| Compound | Symmetry | System | Method | Remark | Result |
|---|---|---|---|---|---|
| Ba8In8O19 | Cm | N on O's site | ML-r2SCAN with HSE06 band edges | further charges may be stable | transition level above valence band (0/-1) 1.34 eV |
| Ba3Cu2Tc3As10 | Fmmm | (001) surface | ML-r2SCAN+rVV10 | - | surface energy 0.67 J/m² |
| ordered Hg0.2Cd0.8Te | No. 82 | - | ML-HSEsol | - | static dielectric constant 11.5 |
| In0.125Ga0.875As0.25Sb0.75–CdS0.625Se0.3125Te0.0625 heterointerface grown on InAs(001) | - | - | ML-HSE06+SOC | this method failed a lab check | hole barrier from the first layer into the second 1.41 eV |
| BaHf0.25Ti0.75O3/CaSnO3 on AgSbO3(001) | - | - | an ML model of a dielectric-dependent hybrid+SOC | this method failed a lab check | electron barrier from the first layer into the second 0.90 eV |
| single-layer tin monoxide supported on osmium (0001) | - | - | ML-r2SCAN+rVV10 with HSE06 band edges | this method failed a lab check | electron barrier 1.72 eV |
| CsAgIn2Se4 | P-3m1 | - | ML-r2SCAN+rVV10 | - | predicted band gap 0.49 eV |
| BeGeAsP | I212121 | - | ML-DFT-r2SCAN | - | electronic permittivity 10.4 |
| Sn0.21Ga0.06S0.73 glass | - | - | an ML model of a learned potential | - | density 3.15 g/cm³ |
| Sr(001) on SrO-ended SrTiO3(001) (cubic perovskite structure) | - | - | ML-r2SCAN+rVV10 | this method failed a lab check | work of separation 1.06 J/m² |
| double-layer CdGeI | - | - | ML-r2SCAN+rVV10 | this method failed a lab check | work of separation 0.226 J/m² |
| Cu2MgSnTe4 | I-42m | Sn vacancy, in the growth that favours it most | ML-r2SCAN+rVV10 with HSE06 band edges | further charges may be stable | formation energy with Fermi level in mid gap 2.42 eV |